# Output of a DFT surrogate

Compound; Theory; Remark; Schottky barrier height for electrons [eV]
Nb(110)/1L HfS2; ML-r2SCAN+rVV10 with HSE06 band edges; this method failed a lab check; 0.44
monolayer phosphorene on Al(110); ML-r2SCAN+rVV10 with HSE06 band edges; this method failed a lab check; 0.38
Ti(10-11)/1L α-In2Se3 (tetrahedral In down); ML-r2SCAN+rVV10 with HSE06 band edges; this method failed a lab check; 0.44
monolayer WS2 on NiSi2(110); ML-r2SCAN+rVV10 with HSE06 band edges; this method failed a lab check; 1.01
Al(111)/1L α-In2Se3 (tetrahedral In down); ML-r2SCAN+rVV10 with HSE06 band edges; this method failed a lab check; 0.22
PdBi2/1L α-In2Se3 (octahedral In down); ML-r2SCAN+rVV10 with HSE06 band edges; this method failed a lab check; -0.50
Ag(110)/1L PdSe2; ML-r2SCAN+rVV10 with HSE06 band edges; this method failed a lab check; 0.69
Cd(0001)/1L BiOCl; ML-r2SCAN+rVV10 with HSE06 band edges; this method failed a lab check; -0.36
TaC(100)/1L MoTe2; ML-r2SCAN+rVV10 with HSE06 band edges; this method failed a lab check; 0.27
Nb2CS2/1L GeS; ML-r2SCAN+rVV10 with HSE06 band edges; this method failed a lab check; 2.15
Cu(110)/1L SnSe; ML-r2SCAN+rVV10 with HSE06 band edges; this method failed a lab check; 0.56
AuIn2(111)/1L phosphorene; ML-r2SCAN+rVV10 with HSE06 band edges; this method failed a lab check; 0.37